| Formula | Method | Remark | Electron injection barrier [eV] |
|---|---|---|---|
| amorphous Si0.8Tm0.2O1.9 on Ga2AsP | ML-r2SCAN with hybrid band edges | a learned potential made the glass; this method failed a lab check; 4f levels left out | 3.01 |
| InP with an amorphous Al0.9Y0.1O1.5 overlayer | ML-r2SCAN with hybrid band edges | a learned potential made the glass; this method failed a lab check | 2.82 |
| 4H-SiC with an amorphous Hf0.8Y0.2O1.16N0.5 overlayer | ML-r2SCAN with hybrid band edges | a learned potential made the glass; this method failed a lab check | 0.12 |
| amorphous Nb0.8Mg0.2O2.2 on Si | ML-r2SCAN with hybrid band edges | a learned potential made the glass; this method failed a lab check | 0.33 |
| Ge with an amorphous Si0.8Ga0.2O1.9 overlayer | ML-r2SCAN with hybrid band edges | a learned potential made the glass; this method failed a lab check | 3.47 |
| Si with an amorphous AlO1.29N0.14 overlayer | ML-r2SCAN with hybrid band edges | a learned potential made the glass; this method failed a lab check | 1.41 |
| Si with an amorphous Ti0.7P0.3O1.59N0.18 overlayer | ML-r2SCAN with hybrid band edges | a learned potential made the glass; this method failed a lab check | 0.55 |
| 4H-SiC with an amorphous Y0.8B0.2O1.5 overlayer | ML-r2SCAN with hybrid band edges | a learned potential made the glass; this method failed a lab check | 0.46 |
| GaN with an amorphous Dy0.7Al0.3O1.5 overlayer | ML-r2SCAN with hybrid band edges | a learned potential made the glass; this method failed a lab check; 4f levels left out | 1.64 |
| amorphous Ge2Sc2O7 on Si | ML-r2SCAN with hybrid band edges | a learned potential made the glass; this method failed a lab check | 1.07 |
| 1L WSe2 with an amorphous La0.8Si0.2O1.6 overlayer | ML-r2SCAN with hybrid band edges | a learned potential made the glass; this method failed a lab check | 3.06 |
| 4H-SiC with an amorphous MgxBe1−xO (x = 0.7) overlayer | ML-r2SCAN with hybrid band edges | a learned potential made the glass; this method failed a lab check | 0.38 |